Learned estimates of DFT results

With ML-r2SCAN+rVV10, we obtain for amorphous 77.9CaO·12.3HfO2·7.2ZrO2·2.6Y2O3 (remark: a learned potential made the glass) a formation energy per atom of -3.26 eV/atom.
Calculations on S vacancy in AgInS2 [Im-3] with ML-DD-RSH-CAM (remark: further charges may be stable) yield a (0/-) acceptor level above the valence band of 1.54 eV.
With ML-HSE06, we obtain for As on S's site in Sr2As2S5 [Pca21] (remark: further charges may be stable) a (+/0) donor level above the valence band of 0.74 eV.
Calculations on amorphous 62.6Ga2O3·27.6CaO·9.8SnO2 with ML-r2SCAN+rVV10 (remark: a learned potential made the glass) yield a formation energy per atom of -2.17 eV/atom.
Calculations on YCu5 on AlP(001) with ML-r²SCAN yield an interfacial energy of 0.34 J m⁻².
Calculations on amorphous As14S76Si10 with ML-r2SCAN+D3 (remark: a learned potential made the glass) yield a formation energy per atom of -0.15 eV/atom.
Calculations on a (11-20)-oriented Sr24Nb15SbO64 surface [R3m, #160] (from the bulk band edges) with ML-HSE06 yield a VBM depth below vacuum of 5.68 eV.
Calculations on cubic CdS(110) on a CsO(011) substrate with ML-r2SCAN+rVV10 with HSE06 band edges yield a valence band offset ΔEv (positive if lower in CsO) of -1.78 eV.
With ML-r2SCAN+rVV10 with HSE06 band edges, we obtain for the Ir(001)/Sc2Si2O7(110) interface a φBn of 2.47 eV.
With an ML model of the study of adsorption in HSE06 (starting from r2SCAN's structures), we obtain for a (1 0 0)-oriented LaSc5Zn4 surface [P4/mmm, #123] an O adsorption energy (HSE06) of -3.32 eV.
Calculations on 2L-Rb2Pb(OH)6 with ML-r2SCAN+rVV10 (remark: this method failed a lab check) yield a work of separation of 0.442 J m⁻².
With ML-r²SCAN, we obtain for TaCuPt4 [P4/mmm] a ΔHf of -0.52 eV/atom.
Calculations on CsAgZn3O4 [Cm, #8] with ML-r²SCAN yield an effective mass of electrons of 0.36 m_0.
Calculations on Cu4Se3 [P6_3/m, #176] with ML-r²SCAN yield a plasma energy of 2.74 eV.
Calculations on the HfH2(101)/RhTe(10-10) interface with ML-r2SCAN+rVV10 (remark: this method failed a lab check) yield a work of separation of 1.61 J m⁻².
Calculations on a (0 1 -1)-oriented Ti2MnAl2Fe surface [P1, #1] with an ML model of the study of adsorption in HSE06 (starting from r2SCAN's structures) yield a CH3 adsorption energy (HSE06) of -0.13 eV.
With ML-DD-RSH-CAM, we obtain for V(O) in Rb2SrPuO6 [Fm-3m, #225] (remark: further charges may be stable) a (0/-) acceptor level above the valence band of 3.47 eV.
With ML-r2SCAN+U+rVV10, we obtain for CrAsF7 [C2221] a predicted energy gap of 2.12 eV.
Calculations on the PtSe2(0001)/Ir3Si(001) interface, coincidence cell 2 with ML-r2SCAN+rVV10 (remark: this method failed a lab check) yield a work of separation of 1.98 J m⁻².
Calculations on amorphous Mg0.7Ta0.3O1.45 on GaSb with ML-r2SCAN with hybrid band edges (remark: a learned potential made the glass; this method failed a lab check) yield a conduction-edge offset (barrier for electrons) of 2.22 eV.
With ML-r²SCAN, we obtain for the Au2Bi/4H-SiC(000-1) interface an interfacial energy of 1.22 J m⁻².
With ML-r2SCAN+rVV10 with HSE06 band edges, we obtain for Cu2CdGeTe4(001) on a PbZrO3(001) substrate a valence band offset ΔEv (positive if lower in PbZrO3) of 1.40 eV.
Calculations on FrU(CSe4)2 [P-3m1, #164] with ML-r2SCAN+U yield an effective mass of electrons of 3.4 m_0.
With ML-r²SCAN, we obtain for an Al3Ag electrode on ZrO2, with 7 O/nm² at the interface (remark: a learned potential made the glass; this method failed a lab check) an effective work function of 3.57 eV.
With ML-r²SCAN, we obtain for V4Co5Bi5 [I-4, #82] a K0 of 116 GPa.
With ML-PBEsol, we obtain for a (2 2 1)-oriented CaZr2AlZnGe3 surface [Cm, #8] a surface energy per unit area of 1.25 J m⁻².
Calculations on MgAu2S2 [P-1, #2] with ML-r2SCAN+rVV10 yield a ΔHf of -0.61 eV/atom.
Calculations on Zr3Al2H6O16 [Cmcm, #63] with ML-HSE06 yield a predicted energy gap of 5.57 eV.
With ML-r²SCAN, we obtain for a pair of Hf_Lu and Lu_Hf antisite defects in Lu3Hf2C5 [R-3m, #166] (charge: 0) an E_f (close antisite pair) of -0.10 eV.
With ML-r²SCAN, we obtain for the RhSn2/ZnTe(001) interface an interfacial energy of 0.83 J m⁻².
Calculations on amorphous Ni91Al9 oxide with ML-r2SCAN+rVV10 (remark: a learned potential made the glass) yield a modulus of elasticity in tension of 108 GPa.
With ML-r2SCAN with hybrid band edges, we obtain for amorphous Nb0.9Ti0.1O2.45 on monolayer WS2 (remark: a learned potential made the glass; this method failed a lab check) a conduction-edge offset (barrier for electrons) of -0.08 eV.